# Values estimated by a neural network for real and hypothetical materials (not simulated directly)

ML-r2SCAN+rVV10 run on Bi2O2(TeO3) (C2/c) finished: predicted energy gap = 2.67 eV